Neither calculated nor measured, every value below is a machine-learned model's estimate of what the named method would find. Some random noise has been added.

For the neutral binding energy (referenced to the two isolated neutral defects, positive if pairing is favoured) of Li substituting for Mo paired with one Zr atom adsorbed on the sheet at nearest-neighbour distance in 1L molybdenum disulfide, ML-predicted HSE yields 6.0 eV.
If ML-predicted HSE is used for the Zrᵢ–Clᵢ center in cuprite red copper oxide, the resulting E_b (positive = bound) for neutral defects is 2.8 eV.
Modelling a complex of Sr on the Al site and a vanadium interstitial defect in alpha-alumina with ML-predicted HSE, one finds that the binding energy Eb (neutral pair from neutral constituents, energy released on pairing) is 6.9 eV.
Our ML-predicted HSE estimate of the association energy for neutral pair from neutral constituents (> 0 is attractive) for Cr_Ga-Auᵢ in CuAu-I ordered InGaAs₂ (P4̄m2, long-range-ordered alloy) is 0.5 eV.
The binding energy (neutral pair relative to its separate neutral parts, positive if bound) obtained with ML-predicted HSE for substitutional Sb on the Te site adjacent to a vacant Mo site in 1L molybdenum ditelluride is about 0.6 eV.
Within the ML-predicted HSE approximation, the binding energy (isolated defects minus complex) for neutral defects for the oxygen self-interstitial complexed with a barium-for-titanium substitution in anatase (TiO2) takes the value 0.67 eV.
For reference, the ML-predicted HSE binding energy (positive if they attract) (between neutral defects) for the C-Ga pair (C(i)–Ga(Cu)) in cuprite (Cu2O) is 0.84 eV.
Within ML-predicted HSE, the E$_{bind}$ (energy cost of separating the pair) for neutral pair from neutral constituents for the Au-Na pair ($\mathrm{Au_{i}}$–$\mathrm{Na_{i}}$) in cubic CaF$_2$ comes to 4.5 eV.
In this work, the Eb (neutral defects, positive means attraction) for Cu in an interstitial position paired with As replacing Si (Cuᵢ–As_Si) in Si₂N₂O (Cmc2₁, no. 36) at the ML-predicted HSE level is about 1.4 eV.
System: a silicon–silver defect pair (Si_C–Ag_i) in carbon (C) (Fd-3m); functional: ML-predicted HSE; complex binding energy (energy released on pairing) for neutral pair from neutral constituents: about 0.7 eV.
For reference, the ML-predicted HSE E_b for neutral pair from neutral constituents (positive = bound) for a Nb atom occupying a Si lattice site adjacent to an Al atom occupying a Si lattice site in hafnon (hafnium silicate) is about 5.69 eV.
With the ML-predicted HSE functional, the binding energy (positive if they attract) (between neutral defects) for the v_As–C_B pair in cubic BAs works out to 1.3 eV.
The value we adopt for the ML-predicted HSE binding energy (positive if they attract) (between neutral defects) of a pair made of a palladium-for-aluminum substitution and an antimony-for-aluminum substitution in theta-Al2O3 is 1.8 eV.
